Machine-learning estimates, not calculations

With ML-predicted HSE06, we obtain for interstitial Cl as a nearest neighbour of Zn on the Si sublattice in 3C-SiC a binding energy (positive if they attract) (Fermi level at the conduction band's bottom) of 1.47 eV. Calculations on nitrogen at an oxygen site paired with a missing oxygen atom in polar orthorhombic HfO2 with estimated HSE06 yield a pair binding energy (N_O(-1) + v_O(+2) → N_O–v_O(+1)) of 0.77 eV. With ML-estimated HSE06, we obtain for the Ga_N-Li_Al complex in wurtzite AlN a binding energy for all-neutral constituents of 4.84 eV. With estimated HSE06, we obtain for In on Al's site next to Nb on Al's site in θ-Al2O3 a neutral-state association energy of 0.15 eV. With estimated HSE06, we obtain for Cd in place of one Sn atom paired with In at a Sn site in rutile SnO2 a complex binding energy for total charge -2 of -0.08 eV. With ML-HSE06, we obtain for the As_Zr-Ba_Hf complex in HfZrO4 in Pc (an ordered alloy) a binding energy (positive if they attract) (As_Zr(+1) + Ba_Hf(-2) → As_Zr–Ba_Hf(-1)) of 1.1 eV. Calculations on germanium replacing a gallium atom paired with a Te_O substitution in β-Ga2O3 in C2/m with ML-HSE06 yield a complex binding energy, Ge_Ga(+1) + Te_O(+2) → Ge_Ga–Te_O(+3) of -0.86 eV. Calculations on the Mg_O-Zn_Mg pair in MgO in Fm-3m with surrogate HSE06 yield a binding energy (Fermi level at the conduction band's bottom) of 1.39 eV. With ML-estimated HSE06, we obtain for the first-neighbour pair formed by the Ge-on-Ga substitution and C at an interstitial site in wurtzite GaN in P63mc a binding energy (positive if they attract) (Ge_Ga(+1) + C_i(+2) → Ge_Ga–C_i(+3)) of -1.12 eV. With ML-estimated HSE06, we obtain for In on Zn's site next to Sn on Zn's site in zinc-blende ZnTe a binding energy (attraction positive) for In_Zn(+1) + Sn_Zn(0) → In_Zn–Sn_Zn(+1) of 0.14 eV. Calculations on a nearest-neighbor pair of Se on the O site and Sc substituting for Si in α-quartz SiO2 with ML-predicted HSE06 yield a neutral-state association energy of 2.29 eV. With ML-estimated HSE06, we obtain for the first-neighbour pair formed by Si on the P sublattice and substitutional Sr on the In site in zinc-blende InP in F-43m a stabilization energy of the pair in Si_P(-1) + Sr_In(+1) + h⁺ → Si_P–Sr_In(+1) of 0.84 eV. With estimated HSE06, we obtain for a complex of Be on the Zn sublattice and a single Na atom replacing Zn at nearest-neighbour separation in zincite (ZnO) a binding energy (positive if they attract) (between neutral defects) of 0.99 eV. Calculations on a complex of W at a site normally held by Sn and Li substituting for Sn at nearest-neighbour separation in litharge-type SnO with ML-HSE06 yield a stabilization energy of the pair in Li_Sn(-1) + W_Sn(+2) → Li_Sn–W_Sn(+1) of 0.58 eV. With surrogate HSE06, we obtain for a complex of Te substituting for O and an extra, interstitial O atom in rutile GeO2 in P42/mnm a neutral binding energy of 0.53 eV. Calculations on Cu at an interstitial site as a nearest neighbour of Sb on the Si sublattice in silicon with ML-estimated HSE06 yield a binding energy (positive if they attract) (between neutral defects) of 0.25 eV. With ML-estimated HSE06, we obtain for the 1NN complex of the Ti_Zr substitutional defect with substitutional S on the O site in monoclinic ZrO2 a binding energy of the +6 complex of 0.96 eV. With ML-HSE06, we obtain for a vacancy left by a missing N atom adjacent to substitutional Hf on the Si site in β-Si3N4 an energy lowering upon pairing, Hf_Si(0) + v_N(-1) → Hf_Si–v_N(-1) of 2.04 eV. With estimated HSE06, we obtain for a nearest-neighbor pair of W substituting for Ti and Sn at a Ti site in tetragonal SrTiO3 in I4/mcm an energy lowering upon pairing, Sn_Ti(0) + W_Ti(+1) → Sn_Ti–W_Ti(+1) of -0.13 eV. With estimated HSE06, we obtain for the nearest-neighbour pair of Sc at a site normally held by Cd and Ag at a site normally held by Cd in zinc-blende CdTe in F-43m a binding energy of the complex formed via Ag_Cd(-1) + Sc_Cd(+1) → Ag_Cd–Sc_Cd(0) of 0.3 eV. Calculations on a complex of germanium at an indium site and a tin atom occupying a gallium site in InGaZnO4 in P2/m (an ordered alloy) with surrogate HSE06 yield a binding energy (positive if they attract) (Ge_In(+1) + Sn_Ga(+1) → Ge_In–Sn_Ga(+2)) of -0.29 eV. With ML-estimated HSE06, we obtain for an interstitial Cu atom immediately neighbouring a single Be atom replacing C in diamond (C) an association energy for Be_C(-1) + Cu_i(+1) → Be_C–Cu_i(0) of 3.17 eV.